Estimated by a model fitted to DFT

estimated r2SCAN+rVV10 predicts that P63/mcm Sc5Si3(10-10) on P63/mmc RhTe(10-10) has a W_sep of 2.48 J/m^2.
estimated r2SCAN+rVV10 predicts that Co(0001) on Zr-ended Zr2SnC(0001) (211 MAX structure) (remark: this method has passed no lab check, and failed one on pairs that react) has a W_sep of 4.59 J/m^2.
estimated r2SCAN+rVV10 gives NiGe(111) covered by CuAu(101) (remark: this method has passed no lab check, and failed one on pairs that react) a W_sep of 2.33 J/m^2.
estimated r2SCAN+rVV10 gives TiO2(112) [I4_1/amd] with a tetragonal Cr5B3(001) overlayer (remark: this method failed a lab check: work of separation) a W_sep of 2.85 J/m^2.
estimated r2SCAN+rVV10 predicts that Ti(0001) on TaB(111) (CrB structure) (remark: this method has passed no lab check, and failed one on pairs that react) has a W_sep of 5.2 J/m^2.
estimated r2SCAN+rVV10 predicts that R-3 Mo3Te4(01-12) on P63/mmc AuSn(10-11) has a W_sep of 0.75 J/m^2.
estimated r2SCAN+rVV10 gives tetragonal SnO2(100) with an orthorhombic Pd3S(111) overlayer (remark: this method failed a lab check: work of separation) a W_sep of 1.15 J/m^2.
estimated r2SCAN+rVV10 predicts that Im-3m V(100) on P-62m Pd2Si(10-10) has a W_sep of 4.18 J/m^2.
estimated r2SCAN+rVV10 gives tetragonal W5Si3(101) with an orthorhombic Mo2C(010) overlayer a W_sep of 5.37 J/m^2.
estimated r2SCAN+rVV10 gives cubic CaSe(100) with an orthorhombic PbZrO3(001) overlayer a W_sep of 1.43 J/m^2.
estimated r2SCAN+rVV10 predicts that P63mc BeO(11-20) on Fm-3m Li2Te(110) has a W_sep of 0.29 J/m^2.
estimated r2SCAN+rVV10 gives Nb-terminated NbB2(0001) covered by Pd(001) (remark: this method has passed no lab check, and failed one on pairs that react) a W_sep of 5.79 J/m^2.